Compound & Symmetry & System & Method & Remark & Result \\
\hline
HCuCO$_3$ & P2$_1$/c, #14 & Er at the Cu position, Δμ at the growth limit of lowest defect ΔH$_f$ & ML-r2SCAN with HSE06 band edges & further charges may be stable & defect formation energy with E$_F$ halfway between the VBM and CBM 5.27 eV \\
AlPO4 & P3121 & N on O's site, in the growth that favours it most & ML-r2SCAN with HSE06 band edges & further charges may be stable & defect formation energy with E$_F$ halfway between the VBM and CBM 2.46 eV \\
BaMg$_3$ZrN$_4$ & Cm, #8 & Ba vacancy, Δμ at the growth limit of lowest defect ΔH$_f$ & ML-r2SCAN with HSE06 band edges & further charges may be stable & defect formation energy with E$_F$ halfway between the VBM and CBM 2.84 eV \\
BiNbO$_4$ & C2/c, #15 & Ti at the Nb position & an ML model of the study of a defect (r2SCAN, against HSE06's band edges) & further charges may be stable & defect formation energy for a midgap Fermi level, minimized over the allowed atomic chemical potentials -0.42 eV \\
In6MoO12 & R-3 & Eu on In's site & an ML model of the study of a defect (r2SCAN, against HSE06's band edges) & further charges may be stable & defect formation energy for a midgap Fermi level, minimized over the allowed atomic chemical potentials 0.67 eV \\
Ca$_2$NF & Fd$\bar{3}$m, #227 & S at the N position, Δμ at the growth limit of lowest defect ΔH$_f$ & ML-r2SCAN with HSE06 band edges & further charges may be stable & defect formation energy with E$_F$ halfway between the VBM and CBM 0.68 eV \\
PdCuZnTiTe$_4$ & I$\bar{4}$, #82 & Tb at the Cu position, Δμ at the growth limit of lowest defect ΔH$_f$ & ML-r2SCAN+rVV10 with HSE06 band edges & further charges may be stable & defect formation energy with E$_F$ halfway between the VBM and CBM 2.37 eV \\
AgIn5Se8 & P-42m & Mg on In's site, in the growth that favours it most & ML-r2SCAN+rVV10 with HSE06 band edges & further charges may be stable & defect formation energy with E$_F$ halfway between the VBM and CBM 0.54 eV \\
LiAsF$_6$ & R$\bar{3}$, #148 & S at the As position, Δμ at the growth limit of lowest defect ΔH$_f$ & ML-r2SCAN with HSE06 band edges & further charges may be stable & defect formation energy with E$_F$ halfway between the VBM and CBM 0.15 eV \\
SrSiN2 & P21/c & Li on Sr's site, in the growth that favours it most & ML-r2SCAN with HSE06 band edges & further charges may be stable & defect formation energy with E$_F$ halfway between the VBM and CBM 0.90 eV \\
LiGaHg2PbSe5 & P21 & Li on Ga's site, in the growth that favours it most & ML-r2SCAN+rVV10 with HSE06 band edges & further charges may be stable & defect formation energy with E$_F$ halfway between the VBM and CBM 0.71 eV \\
LaTh$_2$ON$_3$ & Pnma, #62 & interstitial H, Δμ at the growth limit of lowest defect ΔH$_f$ & ML-r2SCAN with HSE06 band edges & further charges may be stable & defect formation energy with E$_F$ halfway between the VBM and CBM 0.17 eV \\
Sr8Al10O5(BO3)12 & P-1 & Li on Sr's site, in the growth that favours it most & ML-r2SCAN with HSE06 band edges & further charges may be stable & defect formation energy with E$_F$ halfway between the VBM and CBM 0.67 eV \\
Bi3Ga5O12 & Ia-3d & Si on Ga's site, in the growth that favours it most & ML-r2SCAN with HSE06 band edges & further charges may be stable & defect formation energy with E$_F$ halfway between the VBM and CBM 0.81 eV \\
AsS$_2$ & P2$_1$, #4 & Ge at the As position & an ML model of the study of a defect (r2SCAN+rVV10, against HSE06's band edges) & further charges may be stable & defect formation energy for a midgap Fermi level, minimized over the allowed atomic chemical potentials 0.85 eV \\
Al8TaNb7O32 & P2 & interstitial H & an ML model of the study of a defect (r2SCAN, against HSE06's band edges) & further charges may be stable & defect formation energy for a midgap Fermi level, minimized over the allowed atomic chemical potentials -0.13 eV \\